Learned estimates of DFT results for possibly hypothetical materials (not first-principles results)

[ML-HSE06 with spin–orbit coupling] AlSb0.9375As0.0625–AlSb0.875As0.125 heterointerface, pseudomorphic on InP(001) (remark: this method failed a lab check): valence band offset of AlAs0.0625Sb0.9375 with respect to AlAs0.125Sb0.875 = 0.06 eV
[ML-HSE06 with spin–orbit coupling] Cd0.8125Zn0.1875Te–Zn0.25Cd0.5625Mg0.1875Te heterointerface, pseudomorphic on CdTe(001) (remark: this method failed a lab check): valence band offset of Zn0.1875Cd0.8125Te with respect to Zn0.25Cd0.5625Mg0.1875Te = 0.10 eV
[ML-HSE06 with spin–orbit coupling] InAs0.875Sb0.125/InAs0.75Sb0.25 on GaSb(001) (remark: this method failed a lab check): valence band offset of InAs0.875Sb0.125 with respect to InAs0.75Sb0.25 = -0.13 eV
[ML-HSE06 with spin–orbit coupling] AlSb–MgTe0.875S0.125 heterointerface, pseudomorphic on GaSb(110) (remark: this method failed a lab check): valence band offset of AlSb with respect to MgS0.125Te0.875 = 1.27 eV
[ML-HSE06 with spin–orbit coupling] Al0.4375In0.5625P–AlAs heterointerface, pseudomorphic on ZnTe(001) (remark: this method failed a lab check): valence band offset of In0.5625Al0.4375P with respect to AlAs = -0.13 eV
[ML-HSE06 with spin–orbit coupling] Ge–Al0.25Ga0.75As0.375P0.625 heterointerface, pseudomorphic on Si(001) (remark: this method failed a lab check): valence band offset of Ge with respect to Al0.25Ga0.75As0.375P0.625 = 1.12 eV
[ML-HSE06 with spin–orbit coupling] Mg0.6875Cd0.3125Se–Hg0.5625Zn0.25Mg0.1875S heterointerface, pseudomorphic on ZnSe0.5625Te0.4375(110) (remark: this method failed a lab check): valence band offset of Cd0.3125Mg0.6875Se with respect to Hg0.5625Zn0.25Mg0.1875S = -0.17 eV
[ML-HSE06 with spin–orbit coupling] Ge0.21875Si0.78125–ZnSe0.9375S0.0625 heterointerface, pseudomorphic on GaAs(001) (remark: this method failed a lab check): valence band offset of Si0.78125Ge0.21875 with respect to ZnS0.0625Se0.9375 = 0.94 eV
[ML-HSE06 with spin–orbit coupling] InSb0.4375P0.5625–InAs0.75P0.1875Sb0.0625 heterointerface, pseudomorphic on Al0.875Ga0.125Sb(001) (remark: this method failed a lab check): valence band offset of InP0.5625Sb0.4375 with respect to InAs0.75P0.1875Sb0.0625 = 0.14 eV
[ML-HSE06 with spin–orbit coupling] AlAs/In0.3125Ga0.6875As0.0625P0.9375 on InP(001) (remark: this method failed a lab check): valence band offset of AlAs with respect to In0.3125Ga0.6875As0.0625P0.9375 = -0.25 eV
[ML-HSE06 with spin–orbit coupling] Ga0.0625In0.9375As–In0.6875Ga0.3125As0.6875P0.3125 heterointerface, pseudomorphic on InP(001) (remark: this method failed a lab check): valence band offset of In0.9375Ga0.0625As with respect to In0.6875Ga0.3125As0.6875P0.3125 = 0.23 eV
[ML-HSE06 with spin–orbit coupling] In0.9375Ga0.0625As0.1875P0.8125/In0.0625Ga0.9375As on GaAs(001) (remark: this method failed a lab check): valence band offset of In0.9375Ga0.0625As0.1875P0.8125 with respect to In0.0625Ga0.9375As = -0.19 eV
[ML-HSE06 with spin–orbit coupling] ZnSe–Ge0.625Si0.375 heterointerface, pseudomorphic on GaAs(001) (remark: this method failed a lab check): valence band offset of ZnSe with respect to Si0.375Ge0.625 = -1.23 eV
[ML-HSE06 with spin–orbit coupling] Ga0.5In0.5As–In0.75Al0.125Ga0.125As heterointerface, pseudomorphic on In0.375Al0.625As(001) (remark: this method failed a lab check): valence band offset of In0.5Ga0.5As with respect to In0.75Al0.125Ga0.125As = -0.02 eV
[ML-HSE06 with spin–orbit coupling] CdSe0.1875S0.8125–Mg0.3125Cd0.6875Te heterointerface, pseudomorphic on AlSb(001) (remark: this method failed a lab check): valence band offset of CdS0.8125Se0.1875 with respect to Cd0.6875Mg0.3125Te = -0.95 eV
[ML-HSE06 with spin–orbit coupling] Ge0.25Si0.75–Sn0.3125Si0.6875 heterointerface, pseudomorphic on GaAs(001) (remark: this method failed a lab check): valence band offset of Si0.75Ge0.25 with respect to Si0.6875Sn0.3125 = -0.26 eV
[ML-HSE06 with spin–orbit coupling] GaAs0.5Sb0.5/In0.8125Al0.125Ga0.0625As on InAs(001) (remark: this method failed a lab check): valence band offset of GaAs0.5Sb0.5 with respect to In0.8125Al0.125Ga0.0625As = 0.48 eV
[ML-HSE06 with spin–orbit coupling] In0.1875Al0.8125As0.125P0.875/ZnSe on Al0.4375Ga0.5625As(001) (remark: this method failed a lab check): valence band offset of In0.1875Al0.8125As0.125P0.875 with respect to ZnSe = 0.19 eV
[ML-HSE06 with spin–orbit coupling] Ga0.1875Al0.8125Sb–In0.5625Ga0.4375As0.5Sb0.5 heterointerface, pseudomorphic on In0.625Al0.375As(001) (remark: this method failed a lab check): valence band offset of Al0.8125Ga0.1875Sb with respect to In0.5625Ga0.4375As0.5Sb0.5 = -0.08 eV
[ML-HSE06 with spin–orbit coupling] GaSb–InP0.8125As0.1875 heterointerface, pseudomorphic on GaSb(110) (remark: this method failed a lab check): valence band offset of GaSb with respect to InAs0.1875P0.8125 = 0.79 eV
[ML-HSE06 with spin–orbit coupling] Zn0.5625Mg0.4375S0.125Se0.875/Ge on GaAs(001) (remark: this method failed a lab check): valence band offset of Zn0.5625Mg0.4375S0.125Se0.875 with respect to Ge = -1.91 eV
[ML-HSE06 with spin–orbit coupling] In0.1875Al0.8125As0.6875P0.3125–GaSb0.125As0.875 heterointerface, pseudomorphic on InP(001) (remark: this method failed a lab check): valence band offset of In0.1875Al0.8125As0.6875P0.3125 with respect to GaAs0.875Sb0.125 = -0.67 eV
[ML-HSE06 with spin–orbit coupling] In0.5Al0.1875Ga0.3125As–Hg0.4375Zn0.5Mg0.0625Se heterointerface, pseudomorphic on GaAs(110) (remark: this method failed a lab check): valence band offset of In0.5Al0.1875Ga0.3125As with respect to Hg0.4375Zn0.5Mg0.0625Se = 0.51 eV
[ML-HSE06 with spin–orbit coupling] Si0.59375Ge0.28125Sn0.125–AlP0.125As0.875 heterointerface, pseudomorphic on Ge(001) (remark: this method failed a lab check): valence band offset of Si0.59375Ge0.28125Sn0.125 with respect to AlAs0.875P0.125 = 0.86 eV
[ML-HSE06 with spin–orbit coupling] GaSb0.375As0.625–AlSb0.5As0.5 heterointerface, pseudomorphic on InP(001) (remark: this method failed a lab check): valence band offset of GaAs0.625Sb0.375 with respect to AlAs0.5Sb0.5 = 0.44 eV
[ML-HSE06 with spin–orbit coupling] Ga0.875In0.125As–Mg0.9375Zn0.0625S heterointerface, pseudomorphic on GaAs(001) (remark: this method failed a lab check): valence band offset of In0.125Ga0.875As with respect to Zn0.0625Mg0.9375S = 2.45 eV
[ML-HSE06 with spin–orbit coupling] Ga0.4375Al0.5625P–Ga0.6875In0.3125P heterointerface, pseudomorphic on GaAs(001) (remark: this method failed a lab check): valence band offset of Al0.5625Ga0.4375P with respect to In0.3125Ga0.6875P = -0.21 eV
[ML-HSE06 with spin–orbit coupling] In0.3125Ga0.6875As0.9375P0.0625/In0.3125Ga0.6875As0.6875Sb0.3125 on Ge(110) (remark: this method failed a lab check): valence band offset of In0.3125Ga0.6875As0.9375P0.0625 with respect to In0.3125Ga0.6875As0.6875Sb0.3125 = -0.51 eV
[ML-HSE06 with spin–orbit coupling] InP–In0.3125Al0.6875P0.5625Sb0.4375 heterointerface, pseudomorphic on AlP(001) (remark: this method failed a lab check): valence band offset of InP with respect to In0.3125Al0.6875P0.5625Sb0.4375 = -0.60 eV
[ML-HSE06 with spin–orbit coupling] GaAs–Ga0.25Al0.75As heterointerface, pseudomorphic on InP(001) (remark: this method failed a lab check): valence band offset of GaAs with respect to Al0.75Ga0.25As = 0.43 eV
[ML-HSE06 with spin–orbit coupling] In0.25Ga0.75As0.3125P0.6875/Al0.5625Ga0.4375As on GaAs0.4375P0.5625(001) (remark: this method failed a lab check): valence band offset of In0.25Ga0.75As0.3125P0.6875 with respect to Al0.5625Ga0.4375As = -0.01 eV
[ML-HSE06 with spin–orbit coupling] AlP0.5625As0.4375–GaP0.1875As0.8125 heterointerface, pseudomorphic on GaAs(001) (remark: this method failed a lab check): valence band offset of AlAs0.4375P0.5625 with respect to GaAs0.8125P0.1875 = -0.71 eV